ML-r2SCAN meta-GGA gives Ba1 La1 Rh10 (space group #47) a lightness (L*) of 86.
ML-r2SCAN meta-GGA predicts that Al4 Hf3 Ni2 Sc1 Sn7 (space group #166) has a lightness (L*) of 78.
ML-r2SCAN meta-GGA gives Ni1 Pt1 Ti6 (space group #200) a lightness (L*) of 83.
ML-r2SCAN meta-GGA predicts that Ag1 Au3 Ga4 Mg2 (space group #1) has a lightness (L*) of 87.
ML-r2SCAN meta-GGA gives Hf2 Pd1 W2 (space group #139) a lightness (L*) of 79.
ML-r2SCAN meta-GGA gives Hf2 In1 Sc6 Zr3 (space group #47) a lightness (L*) of 78.
ML-r2SCAN meta-GGA gives MoCr4Hf (space group P4mm) a lightness (L*) of 82.
ML-r2SCAN meta-GGA gives Al4 Rh1 Ru3 (space group #123) a lightness (L*) of 65.
ML-r2SCAN meta-GGA predicts that Ta2PtAu3Ga4 (space group P-4m2) has a lightness (L*) of 78.
ML-r2SCAN+rVV10 gives Ba2 Ge1 Sn2 (space group #166) a lightness (L*) of 73.
ML-r2SCAN meta-GGA predicts that CaLaPd2Si4 (space group Amm2) has a lightness (L*) of 73.
ML-r2SCAN meta-GGA gives As4 B1 Mn10 (space group #166) a lightness (L*) of 74.
ML-r2SCAN meta-GGA predicts that Cu1 Ir2 La5 (space group #140) has a lightness (L*) of 80.
ML-r2SCAN+rVV10 gives Sb1 Se4 Zr5 (space group #189) a lightness (L*) of 75.
ML-r2SCAN+rVV10 gives Ag4 Ba2 Ca6 Ga3 Sn1 (space group #25) a lightness (L*) of 78.
ML-r2SCAN+rVV10 gives La2YGdSb4 (space group P2/m) a lightness (L*) of 68.
ML-r2SCAN meta-GGA gives Ga1 Si2 Sm2 (space group #127) a lightness (L*) of 79.
ML-r2SCAN meta-GGA gives Fe1 Pt1 Sn4 (space group #123) a lightness (L*) of 81.
ML-r2SCAN meta-GGA gives Ni3Ga2Ge (space group Pnma) a lightness (L*) of 77.
ML-r2SCAN meta-GGA gives Pd3 V5 (space group #65) a lightness (L*) of 82.
ML-r2SCAN meta-GGA predicts that Hf3CrSi5NiPd4 (space group I-4m2) has a lightness (L*) of 77.
ML-r2SCAN meta-GGA predicts that NiPd3Al4 (space group I4/mmm) has a lightness (L*) of 67.
ML-r2SCAN meta-GGA gives Cu2 La8 Pt1 (space group #12) a lightness (L*) of 85.
ML-r2SCAN meta-GGA gives TaAlGaC (space group P63mc) a lightness (L*) of 74.
ML-r2SCAN meta-GGA gives Ca1 Rh3 Zr2 (space group #123) a lightness (L*) of 70.
ML-r2SCAN meta-GGA predicts that Cd1 Cu1 La1 (space group #189) has a lightness (L*) of 82.
ML-r2SCAN+rVV10 gives Cr4 Te1 Y5 (space group #87) a lightness (L*) of 73.
ML-r2SCAN+rVV10 predicts that La4 Ni8 S9 Se3 (space group #230) has a lightness (L*) of 63.
ML-r2SCAN meta-GGA predicts that Rh1 Ta2 Ti3 Zr3 (space group #189) has a lightness (L*) of 80.
ML-r2SCAN meta-GGA predicts that Au1 F1 Zn1 Zr2 (space group #127) has a lightness (L*) of 78.
ML-r2SCAN meta-GGA gives Ca5Zr6Nb4Ga5 (space group Pm) a lightness (L*) of 78.
ML-r2SCAN+rVV10 predicts that Pd1 Se6 Ti2 (space group #12) has a lightness (L*) of 68.